| formula | symmetry | case | functional | remark | result |
|---|---|---|---|---|---|
| SnS | Pnma | P on S's site, in the growth that favours it most | ML-r²SCAN+rVV10 with HSE06 band edges | further charges may be stable | E$_{form}$ (E$_F$ at midgap) 0.43 eV |
| Ir$_2$P/GaN(10$\bar{1}$0) | - | - | ML-r2SCAN meta-GGA | - | interface energy 1.30 J/m² |
| ScNi$_2$Ga/CdZnTe$_2$(001) | - | - | ML-r²SCAN with HSE06 band edges | this method failed a lab check | Schottky barrier Φ$_n$ 0.37 eV |
| Ir$_3$Si(101) on top of Ba$_5$Sb$_4$(100) | - | - | ML-r²SCAN+rVV10 with HSE06 band edges | this method failed a lab check | Schottky barrier Φ$_n$ 0.31 eV |
| Au$_{18}$Ag$_{12}$Ni$_{10}$Cu$_{15}$Zn$_5$(11$\bar{2}$0) surface | #160 | - | ML-RPBE | - | CO adsorption energy (RPBE) -1.28 eV |
| RhPb2 on GaN(000-1) | - | - | ML-r²SCAN with HSE06 band edges | this method failed a lab check | Schottky barrier Φ$_n$ 2.25 eV |
| Ti$_2$Al$_3$Y$_3$Ba$_2$O$_{15}$ | #65 | - | ML-r²SCAN+U | - | average electron effective mass 1.77 m₀ |
| PuSnO$_4$ | #65 | - | ML-r²SCANh | - | predicted band gap 2.17 eV |
| PdCoO$_2$/β-Ga$_2$O$_3$(100) | - | - | ML-r2SCAN meta-GGA | - | interface energy 0.35 J/m² |
| SrCu2O4 | I41/a | Sr and Cu on each other's sites, charge: 0 | ML-r²SCAN+U | - | defect formation energy E$_{form}$ of a closely spaced antisite pair 4.70 eV |
| I41/amd YSi2(103) on P42/nmc HfO2(001) | - | - | ML-r²SCAN+rVV10 | this method failed a lab check | W$_{sep}$ 0.97 J/m² |
| Nb$_2$Ti$_4$PuO$_6$ | #123 | - | ML-r2SCAN meta-GGA | - | shear modulus 113 GPa |